At the ML-r²SCAN level, Hf56Mo27Ni17 metallic glass (remark: a learned potential made the glass) shows a density of 12.63 g/cm³.
At the ML-r²SCAN level, Co77Ta23 metallic glass (remark: a learned potential made the glass) shows a density of 11.69 g/cm³.
According to ML-r2SCAN+rVV10, a-Mg0.55Zr0.25Si0.2O0.58N0.58 (remark: a learned potential made the glass) has a density of 3.73 g/cm³.
According to ML-r²SCAN, a-Ni59N41 (remark: a learned potential made the glass) has a density of 6.25 g/cm³.
According to ML-r2SCAN+rVV10, amorphous 93.6TiO2·4.3Al2O3·2.1Ta2O5 (remark: a learned potential made the glass) has a density of 4.10 g/cm³.
At the ML-r2SCAN+rVV10 level, amorphous 57.1HfO2·19B2O3·23.8WO3 (remark: a learned potential made the glass) shows a density of 6.41 g/cm³.
According to ML-r2SCAN+rVV10, amorphous 61TiO2·28ZrO2·11BaO (remark: a learned potential made the glass) has a density of 4.58 g/cm³.
At the ML-r²SCAN level, Co75Si14B11 metallic glass (remark: a learned potential made the glass) shows a density of 7.95 g/cm³.